Estimated by a model fitted to DFT

1. Ti-terminated Ti5Si3(0001) (Mn5Si3 structure) with a Cu3Au(111) overlayer: ML-estimated r2SCAN+rVV10 (remark: this method has passed no lab check, and failed one on pairs that react) ideal work of separation (W_sep) 3.72 J m⁻²
2. cubic Al(111) with a cubic TbZn(110) overlayer: ML-estimated r2SCAN+rVV10 separation work 2.03 J m⁻²
3. cubic Pd(110) with a cubic Ti3AlC(100) overlayer: ML-estimated r2SCAN+rVV10 separation work 4.62 J m⁻²
4. tetragonal CoSn2(101) with an orthorhombic ZrSi2(010) overlayer: ML-estimated r2SCAN+rVV10 separation work 2.25 J m⁻²